ML-HSE06+SOC gives the AlGaSb (Al fraction 0.125)/In<sub>0.8125</sub>Al<sub>0.1875</sub>As<sub>0.6875</sub>Sb<sub>0.3125</sub> heterojunction on InP(001) (remark: this method failed a lab check) a barrier height for electrons going from Al<sub>0.125</sub>Ga<sub>0.875</sub>Sb to In<sub>0.8125</sub>Al<sub>0.1875</sub>As<sub>0.6875</sub>Sb<sub>0.3125</sub> of -0.70 eV.
ML-r²SCAN+rVV10 predicts that KSrTaS4 [R3] has an average electron effective mass of 1.78 m0.
ML-r²SCAN+rVV10 predicts that amorphous phosphorus gallium germanium oxide (P<sub>0.37</sub>Ga<sub>0.36</sub>Ge<sub>0.27</sub>O<sub>2.005</sub>) (remark: a learned potential made the glass) has a modulus of elasticity in tension of 57 GPa.
ML-r²SCAN+rVV10 gives amorphous Sb-Se-S-P (30 at.% Se, 16 at.% S and 12 at.% P, balance Sb) (remark: a learned potential made the glass) a modulus of elasticity in tension of 22.1 GPa.
ML-r²SCAN+rVV10 gives CsKI2Cl2 [Pca21] an average electron effective mass of 1.77 m0.
ML-r²SCAN with HSE06 band edges predicts that a potassium vacancy in K<sub>8</sub>PbO<sub>6</sub> [Imm2] (growth conditions most conducive to defect formation) (remark: further charges may be stable) has an energy of defect formation with the Fermi level at the gap centre of 0.96 eV.
an ML model of a dielectric-dependent hybrid+SOC predicts that the Sr<sub>0.5</sub>Pb<sub>0.5</sub>TiO<sub>3</sub>/PbTiO<sub>3</sub> heterojunction on SrTiO<sub>3</sub>(001) (remark: this method failed a lab check) has a barrier height for electrons going from Sr<sub>0.5</sub>Pb<sub>0.5</sub>TiO<sub>3</sub> to PbTiO<sub>3</sub> of -0.13 eV.
ML-r²SCAN+rVV10 gives amorphous aluminum silicon niobium oxide (Al<sub>0.58</sub>Si<sub>0.29</sub>Nb<sub>0.13</sub>O<sub>1.775</sub>) (remark: a learned potential made the glass) a mass density of 3.12 g/cm3.
ML-HSE06+SOC predicts that the GaAs/Al<sub>0.25</sub>Ga<sub>0.75</sub>As<sub>0.5</sub>P<sub>0.5</sub> heterojunction on GaAs<sub>0.8125</sub>Sb<sub>0.1875</sub>(001) (remark: this method failed a lab check) has a barrier height for holes going from GaAs to Al<sub>0.25</sub>Ga<sub>0.75</sub>As<sub>0.5</sub>P<sub>0.5</sub> of 0.26 eV.
ML-DFT-r2SCAN predicts that CsScTe<sub>2</sub> [R-3m] (temperature: 300 K) has a κ<sub>L</sub> (isotopically pure) of 2.12 W/m·K.
ML-DFT-r2SCAN predicts that a (010) slab of BaTe<sub>3</sub>Se<sub>5</sub>O<sub>5</sub> [Cm] has an ionization potential (IP) of 5.46 eV.
ML-r²SCAN+rVV10 predicts that ScSeS [P21] has an average lattice thermal conductivity κ<sub>L</sub> at room temperature without isotope scattering (Boltzmann transport equation, r2SCAN) of 2.56 W/m·K.